Estimates, from a fitted model

# ML-estimated band gap energy [electron volts]; ML-estimated volume per atom [Å³/atom]; ML-estimated linear thermal expansion coefficient [10⁻⁶/K]
DyMg15Ga3Se3S18: 3.46 20.6 10.7
Ru0.94Mn0.06S1.9 (Pa-3, #205): 1.27 14.79 7.2
Zn0.4Mg0.6O: 5.32 9.63 11.4
Y0.99V0.01NbO4 (I41/amd, #141): 4.62 12.85 6.9
InSb0.98Bi0.02: 0.17 34.2 5.0
C16H8Br1.6Cl0.4B2O2: 2.26 12.14 28.0
NaCr(IO3)4: 2.65 14.70 24.1
NdNi7O12: 0.48 9.57 10.6
LiSiSe2: 2.53 21.6 19.0
Gd3Ga2Fe3P3O6: 0.86 14.35 10.2
Zr0.3Ti0.7O2: 3.46 10.85 7.8
TlNbHO3Br (P21, #4): 2.92 17.29 19.2
NaGdTe2O6: 3.81 15.50 17.2
MgAg2(AsS3)2: 2.07 21.6 14.1
In0.05Ga0.95P: 2.25 20.6 5.1
Ga1.95Sn0.05O3: 4.95 10.56 6.3
Li2YBiF8: 5.89 12.53 18.5
Bi0.95Tl0.05SbS3: 1.34 24.7 17.0
As2MgO10Ti2: 3.24 12.02 7.1
CdSn0.99Ge0.01O3: 3.15 12.54 8.3
rubidium tetrachloropalladate: 1.94 32.1 43.7
Rb2TeCl0.18Br5.82: 2.05 34.8 38.8
Sb1.6Bi0.4TeSe2: 0.29 28.8 15.4
Mn(BiO2)2: 2.16 16.09 9.3
As0.04Si0.96C: 2.53 10.55 2.4
Sr0.94Ba0.06F2: 10.65 16.55 20.1
Li2SnSe2.5O0.5 (Cc, #9): 2.10 22.6 13.6
AlBe2B5O11: 8.74 7.84 5.8
SrCu0.95Ca0.05SeF: 2.77 18.30 17.5
Cs3Sm(AsS4)2: 2.35 31.2 26.0
EuTb2S4: 1.71 23.2 11.3
Mg0.8Co0.2Sb2O4: 2.69 15.21 9.5